According to ML-r²SCAN with HSE06 band edges, a nitrogen substitutional on oxygen in ErNaO$_2$ (C2/c) (remark: further charges may be stable; 4f levels left out) has an acceptor level (−1/0) above E$_v$ of 2.5 eV.

According to ML-hybrid DFT (HSE06), a nickel substitutional on copper in copper niobium sulfide (P$\bar{4}$3m) (remark: further charges may be stable) has an acceptor level (−1/0) above E$_v$ of 2.0 eV.

According to ML-r²SCAN+rVV10 with HSE06 band edges, a nitrogen substitutional on tellurium in ordered Mg$_{0.75}$Cd$_{0.25}$Te (P$\bar{4}$3m) (remark: further charges may be stable) has an acceptor level (−1/0) above E$_v$ of 0.3 eV.

At the ML-DD-RSH-CAM level, a lithium substitutional on zinc in Ba$_2$O$_7$Si$_2$Zn (C2/c) (remark: further charges may be stable) shows an acceptor level (−1/0) above E$_v$ of 2.5 eV.

According to ML-r²SCAN+rVV10 with HSE06 band edges, a germanium-on-selenium antisite defect in Ge$_3$Rb$_2$Se$_6$ (P$\bar{1}$) (remark: further charges may be stable) has an acceptor level (−1/0) above E$_v$ of 1.6 eV.

At the ML-r²SCAN with HSE06 band edges level, P on Si's site in Na2HfSi2O7 (P-1) (remark: further charges may be stable) shows an acceptor level (−1/0) above E$_v$ of 5.5 eV.

At the ML-r²SCAN with HSE06 band edges level, S vacancy in Cu2BaGeS4 (Pmn21) (remark: further charges may be stable) shows an acceptor level (−1/0) above E$_v$ of 1.8 eV.

At the ML-r²SCAN+rVV10 with HSE06 band edges level, a copper substitutional on beryllium in ordered Mg$_{0.5}$Hg$_{0.5}$BeTe$_2$ (I$\bar{4}$2m) (remark: further charges may be stable) shows an acceptor level (−1/0) above E$_v$ of 0.4 eV.

At the ML-hybrid DFT (HSE06) level, an aluminum-on-nitrogen antisite defect in ordered Sc$_{0.5}$Al$_{0.5}$N (Pmc2$_1$) (remark: further charges may be stable) shows an acceptor level (−1/0) above E$_v$ of 3.3 eV.

According to ML-hybrid DFT (HSE06), a silicon substitutional on indium in B$_2$In$_4$S$_9$ (P$\bar{3}$c1) (remark: further charges may be stable) has an acceptor level (−1/0) above E$_v$ of 1.9 eV.

At the ML-r²SCAN with HSE06 band edges level, a vacancy on the fluorine sublattice in F$_6$Ge$_2$Ho$_3$In$_2$NaO$_8$ (C2/c) (remark: further charges may be stable; 4f levels left out) shows an acceptor level (−1/0) above E$_v$ of 3.7 eV.

At the ML-r²SCAN+rVV10 with HSE06 band edges level, a vacancy on the silver sublattice in Ag$_2$O$_2$SSi (Cmc2$_1$) (remark: further charges may be stable) shows an acceptor level (−1/0) above E$_v$ of 0.6 eV.

According to ML-DD-RSH-CAM, a tungsten substitutional on tantalum in aluminum tantalate (I4$_1$md) (remark: further charges may be stable) has an acceptor level (−1/0) above E$_v$ of 4.8 eV.

At the ML-DD-RSH-CAM level, a sodium substitutional on calcium in calcium metavanadate (C2/m) (remark: further charges may be stable) shows an acceptor level (−1/0) above E$_v$ of 1.9 eV.

At the ML-hybrid DFT (HSE06) level, a silicon substitutional on boron in indium borate (R$\bar{3}$c) (remark: further charges may be stable) shows an acceptor level (−1/0) above E$_v$ of 4.7 eV.

At the ML-r²SCAN+rVV10 with HSE06 band edges level, a manganese substitutional on aluminum in Al$_2$CaTe$_4$ (P4/nbm) (remark: further charges may be stable) shows an acceptor level (−1/0) above E$_v$ of 0.5 eV.

At the ML-hybrid DFT (HSE06) level, a vacancy on the arsenic sublattice in antimony arsenide (Pnma) (remark: further charges may be stable) shows an acceptor level (−1/0) above E$_v$ of 0.1 eV.

According to ML-hybrid DFT (HSE06), an arsenic substitutional on oxygen in C$_{14}$H$_8$N$_2$O$_6$U (P$\bar{1}$) (remark: further charges may be stable) has an acceptor level (−1/0) above E$_v$ of 2.3 eV.

According to ML-hybrid DFT (HSE06), C on N's site in CaMg2N2 (P-3m1) (remark: further charges may be stable) has an acceptor level (−1/0) above E$_v$ of 1.4 eV.

According to ML-r²SCAN+rVV10 with HSE06 band edges, Li on Na's site in Na4P2Se6 (P1) (remark: further charges may be stable) has an acceptor level (−1/0) above E$_v$ of 2.6 eV.

At the ML-hybrid DFT (HSE06) level, a zinc-on-sulfur antisite defect in BeS$_4$Zn$_3$ (P$\bar{4}$3m) (remark: further charges may be stable) shows an acceptor level (−1/0) above E$_v$ of 3.0 eV.

At the ML-r²SCAN with HSE06 band edges level, a phosphorus-on-barium antisite defect in AgBa$_8$P$_5$ (P222$_1$) (remark: further charges may be stable) shows an acceptor level (−1/0) above E$_v$ of 0.6 eV.

According to ML-DD-RSH-CAM, a calcium-on-copper antisite defect in Ca$_2$CuNaS$_3$ (R3m) (remark: further charges may be stable) has an acceptor level (−1/0) above E$_v$ of 3.5 eV.

At the ML-r²SCAN with HSE06 band edges level, a silicon substitutional on arsenic in ordered Sr$_2$Mg$_{0.5}$Cd$_{0.5}$As$_2$ (P$\bar{1}$) (remark: further charges may be stable) shows an acceptor level (−1/0) above E$_v$ of 0.5 eV.

According to ML-r²SCAN with HSE06 band edges, interstitial oxygen in BiCuO$_2$ (P2$_1$/m) (remark: further charges may be stable) has an acceptor level (−1/0) above E$_v$ of 1.0 eV.

According to ML-hybrid DFT (HSE06), a vacancy on the fluorine sublattice in lithium hexafluoroantimonate (R$\bar{3}$) (remark: further charges may be stable) has an acceptor level (−1/0) above E$_v$ of 5.8 eV.

At the ML-r²SCAN+rVV10 with HSE06 band edges level, a vacancy on the cadmium sublattice in ordered Cd$_{0.5}$Mg$_{0.5}$Te (P3m1) (remark: further charges may be stable) shows an acceptor level (−1/0) above E$_v$ of 0.7 eV.

According to ML-DD-RSH-CAM, hydrogen at an interstitial site in GeO$_6$Se$_2$ (P2$_1$/c) (remark: further charges may be stable) has an acceptor level (−1/0) above E$_v$ of 5.5 eV.

At the ML-hybrid DFT (HSE06) level, a magnesium substitutional on aluminum in Al$_2$Ca$_3$O$_{12}$Si$_3$ garnet (remark: further charges may be stable) shows an acceptor level (−1/0) above E$_v$ of 0.7 eV.

According to ML-hybrid DFT (HSE06), a vacancy on the selenium sublattice in NaPuSSe (R3m) (remark: further charges may be stable) has an acceptor level (−1/0) above E$_v$ of 2.0 eV.

According to ML-r²SCAN with HSE06 band edges, Cr on Sn's site in K2Sn(NH2)6 (R-3) (remark: further charges may be stable) has an acceptor level (−1/0) above E$_v$ of 2.8 eV.

According to ML-hybrid DFT (HSE06), a germanium-on-sulfur antisite defect in Ba$_2$GeS$_4$ (P2$_1$/m) (remark: further charges may be stable) has an acceptor level (−1/0) above E$_v$ of 2.3 eV.